Estimates for ideal, clean interfaces

With estimated r2SCAN+rVV10, we obtain for Al(110)/SrCl₂(111) (remark: this method failed a lab check: work of separation) a work of separation of 0.25 J/m².

Calculations on CuAl₂(110)/Sb₂TeSe₂(0001) with estimated r2SCAN+rVV10 (remark: this method failed a lab check: work of separation) yield a work of separation of 0.56 J/m².

With estimated r2SCAN+rVV10, we obtain for Cu(110)/Pb₃O₄(100) (remark: this method failed a lab check: work of separation) a work of separation of 1.79 J/m².

With estimated r2SCAN+rVV10, we obtain for ZrB₁₂(111)/rhombohedral Ga₂O₃(0001) (remark: this method failed a lab check: work of separation) a work of separation of 1.92 J/m².

With estimated r2SCAN+rVV10, we obtain for P42/mnm Bi2MgO6(110) on C2/m MgV2O6(001) a work of separation of 0.96 J/m².

With estimated r2SCAN+rVV10, we obtain for Fd-3m LaPt2(110) on Fm-3m CoSi2(110) a work of separation of 3.25 J/m².

Calculations on CuAu(101) on top of YTaO₄(010) with estimated r2SCAN+rVV10 (remark: this method failed a lab check: a work of adhesion's change between two substrates) yield a work of separation of 0.69 J/m².

With estimated r2SCAN+rVV10, we obtain for La₁₀Si₈O₃(101̄0)/SrSb₂O₆(112̄0) (remark: this method failed a lab check: work of separation) a work of separation of 2.79 J/m².